These calculated values have been blurred a little, so none is exact.

What does approximate r2SCAN meta-GGA give for the migration barrier in all three dimensions of Cl interstitial migration in zinc-blende boron nitride (q = +1)? about 2.93 eV.
The approximate HSE06 hybrid DFT result for the migration barrier in all three dimensions of diffusion of the Ge(Si)-V(Si) complex in 3C-silicon carbide (q = -1, unpaired electrons: 3) (remark: If the spin changes on the way, to 1 unpaired electrons, the barrier in r2SCAN could be as low as 3.52 eV; If the spin changes on the way, to 1 unpaired electrons, the barrier in HSE06 could be as low as 3.47 eV) is about 4.1 eV.
Q: What is the approximate r2SCAN meta-GGA migration barrier in all three dimensions for diffusion of the In(Zn)-V(Zn) complex in zinc-blende ZnSe (q = -1)? A: 1.71 eV.
Note on Al interstitial migration in zinc-blende ZnS (q = +1): migration barrier in all three dimensions with approximate r2SCAN meta-GGA is 0.8 eV.
For diffusion of the F(O)-V(O) complex in bixbyite scandia (q = +1) (remark: At the highest saddle the closed shell isn't the lowest electronic state), we find the approximate r2SCAN meta-GGA migration barrier in all three dimensions to be about 1.95 eV.
We report the approximate HSE06 hybrid DFT migration barrier in all three dimensions for diffusion of the Cu(Zn)-V(Zn) complex in zinc-blende ZnTe (q = -2, unpaired electrons: 1) (remark: At the lowest form or the saddle a carrier is only weakly bound, and spreads over much of the supercell) as 1.08 eV.
Property: migration barrier in all three dimensions; system: Si migration by the interstitial mechanism in GaP (F-43m, zinc-blende, charge 0); approximate r2SCAN meta-GGA value: about 0.7 eV.
With approximate r2SCAN meta-GGA, the migration barrier in all three dimensions for Ni interstitial migration in garnet Y3Al5O12 (q = 0) is about 0.3 eV.
As for Br interstitial migration in zinc-blende gallium(III) phosphide (q = -1) (remark: The lowest form's or the saddle's largest moves, in the smaller cell and then in HSE06, add up to over 0.8 Å, so HSE06's value is less sure), the migration barrier in all three dimensions with approximate HSE06 hybrid DFT comes out at about 0.21 eV.
Entry for Pd interstitial migration in fluorite-type calcium fluoride (q = 0): approximate r2SCAN meta-GGA migration barrier in all three dimensions = about 0.6 eV.
For a system consisting of diffusion of the Mn(W)-V(W) complex in bcc tungsten, the approximate r2SCAN meta-GGA migration barrier in all three dimensions is 2.32 eV.
Question: For diffusion of the Mg(Sc)-V(Sc) complex in bixbyite scandia (q = -4) (remark: The guest and the vacancy have formal charges of one sign, so they may repel, and be kept together only by the definition), what is the migration barrier in all three dimensions in approximate HSE06 hybrid DFT? Answer: about 2.28 eV.
Question: For H migration by the interstitial mechanism in BN (F-43m, zinc-blende, charge -1), what is the migration barrier in all three dimensions in approximate HSE06 hybrid DFT? Answer: 1.69 eV.
For the migration barrier in all three dimensions of Mg migration by the vacancy mechanism in Ni (Fm-3m, fcc, on Ni's site, paired with a vacancy of Ni), approximate r2SCAN meta-GGA yields 1.54 eV.
Applied to S interstitial migration in rock-salt magnesia (q = +2), approximate HSE06 hybrid DFT gives the E_m in the (1 1 1) plane as 0.71 eV.
